Surrogate-model predictions

Calculations on a L12 ScRh3 (100)/cubic CoSi2 (111) junction with estimated r2SCAN+rVV10 yield a work of separation per unit area of 4.58 J m⁻². Calculations on a cubic NbC (100)/tetragonal ZnF2 (100) junction with estimated r2SCAN+rVV10 (remark: this method failed a lab check: work of separation) yield a work of separation per unit area of 1.26 J m⁻². Calculations on a tetragonal Pt2Si (101)/monoclinic YTaO4 (010) junction with estimated r2SCAN+rVV10 (remark: this method failed a lab check: work of separation) yield a work of separation per unit area of 0.65 J m⁻². Calculations on Y (0001) in contact with MoSi2 (101) with estimated r2SCAN+rVV10 (remark: this method has passed no lab check, and failed one on pairs that react) yield an interface separation energy of 3.42 J m⁻².